Every entry in this file is a machine-learned estimate of what the listed functional would return, not a calculated or measured result. Some random noise has been added.

The ML-predicted HSE06 prediction for the interstitial trapping energy (energy before capture minus energy after, neutral charge states throughout) of the Mg2V complex in germanium with interstitial Cl attached is 3.3 eV.
Using ML-predicted HSE06, we find that the neutral-interstitial binding energy for N at an interstitial site trapped by a vacant site bordered by two Mg in substitutional positions in germanium is 4.12 eV.
Method: ML-predicted HSE06; property: neutral-interstitial binding energy; structure: the complex formed when one Ru atom in an interstitial position joins the vacancy-centred Sb4V cluster in silicon; value: 1.7 eV.
System: silicon with substitutional Zn on the Si site sitting right next to the Zn_Si substitutional defect; functional: ML-predicted HSE06; binding energy (drop in energy from two distant neutral defects to one neutral pair): 1.27 eV.
Method: ML-predicted HSE06; property: interstitial trapping energy; structure: a monovacancy with four Mg substituted in its first shell in Si (Fd-3m) with one Co atom in an interstitial position attached (remark: all defects neutral); value: 2.3 eV.
